| Crystal | Space group | Method | Remark | Result |
|---|---|---|---|---|
| Hf$_{2}$InB$_{2}$ | P$\bar{6}$m2 | ML-r2SCAN | - | shear modulus G 116 GPa |
| Ba on AlGaN2(000-1) | - | ML-r²SCAN with HSE06 band edges | this method failed a lab check | electron injection barrier 2.68 eV |
| Sn$_{16}$Se$_{7}$ | I$\bar{4}$3m | ML-r2SCAN | - | average linear thermal expansivity at room temperature 10.0 ppm/K |
| CuH$_{10}$C$_{10}$P$_{2}$O$_{2}$Sb | C2 | ML-r²SCAN+rVV10 | without LO-TO splitting | maximum zone-center phonon frequency (no LO-TO splitting) 3377 cm^-1 |